Surrogate-model predictions

monoclinic HfO2 (space group P21/c), Al on Hf's site next to interstitial Na by surrogate hybrid DFT (HSE06) => binding energy E_b (Al_Hf^{0} + Na_i^{1+} -> (Al_Hf–Na_i)^{1+}, isolated defects minus complex) 0.84 eV
wurtzite AlN (space group P63mc), Mn on Al's site next to Nb on Al's site by ML-hybrid DFT (HSE06) => binding energy E_b (Mn_Al^{1-} + Nb_Al^{1+} -> (Mn_Al–Nb_Al)^{0}, isolated defects minus complex) 0.99 eV